ML-r2SCANh gives TaNbO5 (space group Cc) (remark: without LO-TO splitting) a highest phonon wavenumber at q = 0 (without LO–TO splitting) of 972 cm-1.
ML-r2SCAN meta-GGA predicts that MoMg₃As₄ (space group Pmn2₁) (remark: without LO-TO splitting) has a highest phonon wavenumber at q = 0 (without LO–TO splitting) of 339 cm-1.
ML-r2SCAN+rVV10 predicts that AgScSnS4 (space group Imma) (remark: without LO-TO splitting) has a highest phonon wavenumber at q = 0 (without LO–TO splitting) of 366 cm-1.
ML-r2SCAN+U gives Rh₂CuO₄ (space group Pnma) (remark: without LO-TO splitting) a highest phonon wavenumber at q = 0 (without LO–TO splitting) of 663 cm-1.
ML-r2SCAN meta-GGA gives C₁₅H₁₃BrO₄ (space group P-1) (remark: without LO-TO splitting) a highest phonon wavenumber at q = 0 (without LO–TO splitting) of 3160 cm-1.
ML-r2SCAN+U+rVV10 gives TlCrMoF6 (space group C2/c) (remark: without LO-TO splitting) a highest phonon wavenumber at q = 0 (without LO–TO splitting) of 550 cm-1.
ML-DFT (PBEsol) gives RaGe₇N₁₀ (space group Pc) (remark: without LO-TO splitting) a highest phonon wavenumber at q = 0 (without LO–TO splitting) of 951 cm-1.
ML-r2SCAN+rVV10 gives C₂₄H₂₀BLi (space group I-42m) (remark: without LO-TO splitting) a highest phonon wavenumber at q = 0 (without LO–TO splitting) of 3262 cm-1.
ML-r2SCAN meta-GGA predicts that CeInBaO₆ (space group P-31c) (remark: without LO-TO splitting) has a highest phonon wavenumber at q = 0 (without LO–TO splitting) of 701 cm-1.
ML-r2SCAN meta-GGA gives ordered YbZr₀.₇₅Ti₀.₂₅O₃ (space group P-1) (remark: without LO-TO splitting) a highest phonon wavenumber at q = 0 (without LO–TO splitting) of 685 cm-1.
ML-r2SCAN+U predicts that FeRb₆O₈ (space group Fm-3m) (remark: without LO-TO splitting) has a highest phonon wavenumber at q = 0 (without LO–TO splitting) of 743 cm-1.
ML-r2SCAN meta-GGA gives SmKF₄ (space group Pnma) (remark: without LO-TO splitting) a highest phonon wavenumber at q = 0 (without LO–TO splitting) of 435 cm-1.